Estimates, from a fitted model

For each compound: ML-estimated Debye temperature [K]; ML-estimated bulk modulus K [GPa]; ML-estimated thermal conductivity [W/(m K)]
BaSiAg2Se2O2: 218 52 0.71
SmSbPd: 255 91 1.99
B2La3N3Pt2: 290 153 10.7
neodymium silver germanide NdAgGe: 294 84 1.95
Na0.66Ca0.34Cu3Ru4O12: 529 226 6.1
CaBi3 intermetallic: 122 43.8 15.0
SrC2(SeN)2: 223 23.6 2.18
NiBi2Pt intermetallic: 180 103 29.3
indium palladium antimonide InPd2Sb: 194 108 23.6
Si2NiAg2P4: 337 94 2.22
vanadium indium nickel antimonide V0.72InNi0.08Sb: 215 65 1.80
Nd2Pd1.76Mg1.24: 201 63 10.8
ZrP2Ge: 395 99 13.1
beryllium cadmium fluoride Be0.95Cd0.05F2: 402 21.3 5.2
nickel chromium carbide Ni6Cr6C: 481 223 3.90
Ru0.08Au0.92 intermetallic: 159 164 46.6
Na2Mo2P2O: 308 70 4.64
Mo0.77Re0.23 intermetallic: 409 293 28.5
gold palladium telluride Au0.1Pd0.9Te2: 207 63 15.4
Ti3Al0.35Ga0.65: 451 112 6.8
copper niobium silicide CuNbSi: 467 178 12.4
Sb2Te3P2Pd3S8: 174 21.0 1.50
PrIrSn [P-62m]: 234 115 7.1
Pt0.2Pd0.8 intermetallic: 265 212 61
PrFe intermetallic: 194 53 6.0
Cs0.85K0.15MnH4Cl3O2: 213 17.5 0.78
gallium tin oxide Ga0.048Sn0.952O2 [P4_2/mnm]: 552 211 62
calcium platinum arsenide CaPt2As2: 210 114 20.4
holmium boride HoB3: 610 165 35.3
La3Ge6Pd20: 246 135 19.5
Cu1.43Pd0.57 intermetallic: 316 154 224
TaVZr intermetallic: 206 133 14.7